NiTeO4(001) surface (space group P2/m), from the bulk band edges / ML-HSE / VBM depth below vacuum 8.08 eV
Mg5BeO6(111) surface (space group C2/m), from the bulk band edges / ML-r²SCAN / VBM depth below vacuum 5.38 eV
Ba3V2ZnO9(10-12) surface (space group P-3m1), from the bulk band edges / ML-r²SCAN / VBM depth below vacuum 5.80 eV
SrBiCuS3(131) surface (space group Cmcm), from the bulk band edges / ML-HSE / VBM depth below vacuum 4.82 eV